Estimates from a network trained on simulations for materials that may not exist

When 77.1SiO₂·11.7Al₂O₃·11.2TiO₂ glass is calculated with ML-DFT-r2SCAN (remark: a learned potential made the glass), the energy of formation per atom is -2.97 eV atom⁻¹.

We ran ML-DFT-r2SCAN on 55La₂O₃·40.3SrO·4.7SiO₂ glass (remark: a learned potential made the glass) and found that its energy of formation per atom is -3.20 eV atom⁻¹.

When Ge₃₈Si₁₅S₄₇ glass is calculated with ML-r2SCAN+D3 (remark: a learned potential made the glass), the energy of formation per atom is -0.26 eV atom⁻¹.

We ran ML-DFT-r2SCAN on amorphous Se62Al38 oxide (remark: a learned potential made the glass) and found that its energy of formation per atom is -2.07 eV atom⁻¹.

When Ta₀.₄₈Si₀.₄₃Ti₀.₀₉O₁.₆₈₅N₀.₃₇ glass is calculated with ML-DFT-r2SCAN (remark: a learned potential made the glass), the energy of formation per atom is -2.54 eV atom⁻¹.

When 66.7SiO₂·30.7La₂O₃·2.7Sc₂O₃ glass is calculated with ML-DFT-r2SCAN (remark: a learned potential made the glass), the energy of formation per atom is -3.37 eV atom⁻¹.

When 75.8TeO₂·24.2Al₂O₃ glass is calculated with ML-DFT-r2SCAN (remark: a learned potential made the glass), the energy of formation per atom is -2.04 eV atom⁻¹.

We ran ML-r2SCAN+D3 on amorphous As42Sb10Se48 (remark: a learned potential made the glass) and found that its energy of formation per atom is -0.02 eV atom⁻¹.

When Ge₂₁Sb₁₇Te₆₂ glass is calculated with ML-r2SCAN+D3 (remark: a learned potential made the glass), the energy of formation per atom is 0.03 eV atom⁻¹.

When (SiO₂)₀.₉₈(Y₂O₃)₀.₀₂ glass is calculated with ML-DFT-r2SCAN (remark: a learned potential made the glass), the energy of formation per atom is -2.95 eV atom⁻¹.

We ran ML-r2SCAN+D3 on Ga₁₄As₄Te₆₁Se₂₁ glass (remark: a learned potential made the glass) and found that its energy of formation per atom is -0.09 eV atom⁻¹.

We ran ML-r2SCAN+D3 on amorphous Si12Sb7Se81 (remark: a learned potential made the glass) and found that its energy of formation per atom is -0.12 eV atom⁻¹.

When amorphous Al95Sc5 oxide is calculated with ML-DFT-r2SCAN (remark: a learned potential made the glass), the energy of formation per atom is -3.14 eV atom⁻¹.

We ran ML-r2SCAN+D3 on As₄₆Te₃₆S₁₈ glass (remark: a learned potential made the glass) and found that its energy of formation per atom is 0.07 eV atom⁻¹.

We ran ML-r2SCAN+D3 on As₄₃Sb₂₆Se₁₇S₁₄ glass (remark: a learned potential made the glass) and found that its energy of formation per atom is 0.00 eV atom⁻¹.

We ran ML-DFT-r2SCAN on Si₀.₇Ti₀.₃O₁.₀₆₃N₀.₆₂₄ glass (remark: a learned potential made the glass) and found that its energy of formation per atom is -2.17 eV atom⁻¹.

When Ga₉Ge₈Te₈₃ glass is calculated with ML-r2SCAN+D3 (remark: a learned potential made the glass), the energy of formation per atom is 0.01 eV atom⁻¹.

When (SiO₂)₀.₉₂₅(Sc₂O₃)₀.₀₅₉(Y₂O₃)₀.₀₁₆ glass is calculated with ML-DFT-r2SCAN (remark: a learned potential made the glass), the energy of formation per atom is -3.01 eV atom⁻¹.

We ran ML-DFT-r2SCAN on 59.2MgO·18.3Al₂O₃·13TiO₂·9.5SiO₂ glass (remark: a learned potential made the glass) and found that its energy of formation per atom is -3.00 eV atom⁻¹.

We ran ML-DFT-r2SCAN on 39.9La₂O₃·53.1SrO·7TiO₂ glass (remark: a learned potential made the glass) and found that its energy of formation per atom is -3.12 eV atom⁻¹.

We ran ML-DFT-r2SCAN on 44TiO₂·36MgO·20SiO₂ glass (remark: a learned potential made the glass) and found that its energy of formation per atom is -2.98 eV atom⁻¹.

We ran ML-DFT-r2SCAN on amorphous Si75Al20Y5 oxynitride with 20% N (remark: a learned potential made the glass) and found that its energy of formation per atom is -2.55 eV atom⁻¹.

When amorphous Si42Sc31Al27 oxide is calculated with ML-DFT-r2SCAN (remark: a learned potential made the glass), the energy of formation per atom is -3.20 eV atom⁻¹.

We ran ML-DFT-r2SCAN on amorphous Si40Ta33Al27 oxide (remark: a learned potential made the glass) and found that its energy of formation per atom is -2.97 eV atom⁻¹.

When (SiO₂)₀.₈₇(SrO)₀.₁₃ glass is calculated with ML-DFT-r2SCAN (remark: a learned potential made the glass), the energy of formation per atom is -2.97 eV atom⁻¹.

When amorphous Si66Lu17La17 oxynitride with 40% N is calculated with ML-DFT-r2SCAN (remark: a learned potential made the glass), the energy of formation per atom is -2.33 eV atom⁻¹.

When amorphous Sb33Ga4Si6Se57 is calculated with ML-r2SCAN+D3 (remark: a learned potential made the glass), the energy of formation per atom is -0.24 eV atom⁻¹.

When amorphous Si75Al13Sc12 oxide is calculated with ML-DFT-r2SCAN (remark: a learned potential made the glass), the energy of formation per atom is -3.01 eV atom⁻¹.

We ran ML-DFT-r2SCAN on La₀.₅₉Si₀.₄₁O₁.₂₄N₀.₃₁ glass (remark: a learned potential made the glass) and found that its energy of formation per atom is -3.01 eV atom⁻¹.

We ran ML-DFT-r2SCAN on amorphous Si75Y15Ti8La2 oxide (remark: a learned potential made the glass) and found that its energy of formation per atom is -3.07 eV atom⁻¹.

We ran ML-DFT-r2SCAN on Si₀.₇₆Al₀.₁₂Y₀.₀₇Ti₀.₀₅O₀.₉₅₃N₀.₆₃₅ glass (remark: a learned potential made the glass) and found that its energy of formation per atom is -2.19 eV atom⁻¹.

We ran ML-DFT-r2SCAN on amorphous As65Ta35 oxide (remark: a learned potential made the glass) and found that its energy of formation per atom is -2.25 eV atom⁻¹.